These calculated values have been blurred a little, so none is exact.

The approximate HSE result for the binding energy (positive if they attract) (Fermi level at the conduction band's bottom) of the complex formed by Al at the Y position and a vacancy on the Y sublattice in cubic yttria (Ia$\bar{3}$, no. 206) is 0.15 eV.
Result for a NbRh$_3$/GaAs(110) stack (remark: this method failed its lab check), approximate r2SCAN with HSE06 band edges level, hole barrier: 0.86 eV.
Evaluating the binding energy (positive if they attract) (Fermi level at mid-gap) for Al on Si's site next to N on O's site in ZrSiO4 (I41/amd) with approximate HSE gives about -0.93 eV.
Within approximate r²SCAN, the segregation energy per defect for the 2-fold Cu Σ19(331) GB supercell with S_Cu at the loose site comes to -0.9 eV.
Approximate r2SCAN+rVV10 with HSE06 band edges puts the valence offset (film less substrate) for L-Mg$_2$NF(001) covered by orthorhombic RuSb$_2$(101) at about 2.1 eV.
The table lists the approximate HSE metastable transition level below conduction band (0/-1) for Al on Hf's site next to C on O's site in HfZrO4 (Pc, an ordered alloy) as about 1.73 eV.
Within approximate r²SCAN, the shift of the band offsets (In0.5Ga0.5As less InP) for N in place of As or P at the interface of In0.5Ga0.5As on InP(001) (1.43×10¹⁴ per cm²) comes to about -0.02 eV.
According to approximate HSE, the binding energy (positive if they attract) (between neutral defects) for the complex formed by Si at the In position and W at the In position in bixbyite indium(III) oxide (Ia$\bar{3}$, no. 206) equals -0.47 eV.
Based on approximate r2SCAN (VASP, relaxed, cells: 4, k points: 1), the segregation energy from the bulk for C_Si at the a-Ti$_{0.50}$(Si,Ge)0.50/Si$_{0.5}$Ge$_{0.5}$ contact (sample 17, plane 2, site 1, neighbours: 2 Ge, 2 Si) is estimated at about -0.56 eV.
At the approximate HSE level, the binding energy (positive if they attract) (between neutral defects) for the complex formed by C at the O position and N at the O position in monoclinic ordered Hf$_{0.5}$Zr$_{0.5}$O$_2$ (Pc, no. 7, an ordered alloy) (remark: a level of C_O–N_O may be missing) is 2.88 eV.
At the approximate HSE level, the transition level above valence band (+2/+1) for the complex formed by Ca at the Al position and Hf at the Al position in wurtzite aluminum nitride is about -0.21 eV.
Based on approximate r²SCAN, the lowest energy found relative to the nearest pair (charge -2, 4.56 Å apart) for Ga on Zr's site next to Y on Zr's site in monoclinic ZrO2 (P21/c) is estimated at 0.15 eV.
Density functional theory with approximate HSE puts the binding energy (positive if they attract) (between neutral defects) for the complex formed by C at the N position and a Ga self-interstitial in wurtzite gallium(III) nitride at 3.43 eV.
With the approximate HSE functional, the top of the highest hop in which the guest moves for vacancy-assisted diffusion of substitutional As on N sites in zincblende boron nitride (q = +1) works out to about 4.3 eV.
Within approximate r²SCAN, the transition level above valence band (+3/+2) for the complex formed by C at the O position and Y at the Al position in alpha-aluminum oxide (R$\bar{3}$c, no. 167) (remark: the host may rearrange around C_O–Y_Al(+2)) comes to about 1.60 eV.
